Surrogate-model predictions

{"compound": "NiB(010) deposited on CaPdF6(11-20)", "method": "ML-r2SCAN+rVV10", "remark": "this method failed a lab check: work of separation", "work per unit area to separate the interface into two free surfaces [J/m²]": 1.1}
{"compound": "P4/nmm NdOCl(001) on Pca21 CoAsS(010)", "method": "ML-r2SCAN+rVV10", "work per unit area to separate the interface into two free surfaces [J/m²]": 0.8}
{"compound": "VIr3(100) deposited on TiRe(100)", "method": "ML-r2SCAN+rVV10", "work per unit area to separate the interface into two free surfaces [J/m²]": 6}
{"compound": "Sb(0001) deposited on TiO(20-1)", "method": "ML-r2SCAN+rVV10", "work per unit area to separate the interface into two free surfaces [J/m²]": 1.1}
{"compound": "Ag(111) deposited on InBi(001)", "method": "ML-r2SCAN+rVV10", "work per unit area to separate the interface into two free surfaces [J/m²]": 0.9}
{"compound": "P63/mmc Ta2AlC(0001) on Fm-3m ScN(100)", "method": "ML-r2SCAN+rVV10", "remark": "this method failed a lab check: work of separation", "work per unit area to separate the interface into two free surfaces [J/m²]": 2.3}
{"compound": "AlInP2(112) [zincblende (110)] deposited on RbTbSe2(10-11)", "method": "ML-r2SCAN+rVV10", "work per unit area to separate the interface into two free surfaces [J/m²]": 0.4}
{"compound": "LaOBr(001) deposited on PbS(100)", "method": "ML-r2SCAN+rVV10", "work per unit area to separate the interface into two free surfaces [J/m²]": 0.4}
{"compound": "α-W(110) deposited on GdScO3(001)", "method": "ML-r2SCAN+rVV10", "remark": "this method failed a lab check: work of separation", "work per unit area to separate the interface into two free surfaces [J/m²]": 2.7}
{"compound": "interface between TiN(001) and YF3(001)", "method": "ML-r2SCAN+rVV10", "remark": "this method failed a lab check: a work of adhesion's change between two substrates", "reversible work per unit area to separate the interface into two free surfaces [J/m²]": 1}
{"compound": "YF3(010) deposited on InGaSb2(112) [zincblende (110)]", "method": "ML-r2SCAN+rVV10", "work per unit area to separate the interface into two free surfaces [J/m²]": 0.3}
{"compound": "CdZnTe2(001) [zincblende (100)] deposited on CaTe(100)", "method": "ML-r2SCAN+rVV10", "work per unit area to separate the interface into two free surfaces [J/m²]": 0.6}
{"compound": "P-62m TaN(10-10) on Fm-3m K2Te(110)", "method": "ML-r2SCAN+rVV10", "remark": "this method failed a lab check: work of separation", "work per unit area to separate the interface into two free surfaces [J/m²]": 1.3}
{"compound": "Y5Si3(10-10) deposited on Ba3In2O6(001)", "method": "ML-r2SCAN+rVV10", "remark": "this method failed a lab check: work of separation", "work per unit area to separate the interface into two free surfaces [J/m²]": 1.8}
{"compound": "interface between CuPd(110) and YAlO3(001)", "method": "ML-r2SCAN+rVV10", "remark": "this method failed a lab check: a work of adhesion's change between two substrates", "reversible work per unit area to separate the interface into two free surfaces [J/m²]": 1.5}
{"compound": "LiZn(111) deposited on Ni2Ge(101)", "method": "ML-r2SCAN+rVV10", "work per unit area to separate the interface into two free surfaces [J/m²]": 2}